NaHgSe [C2/m]
functional: ML-r²SCAN+rVV10
bulk modulus B_0: 24.2 GPa

C9H11Cd2BiO13 [P-1]
functional: ML-HSE06 hybrid DFT
predicted E_gap: 5.22 eV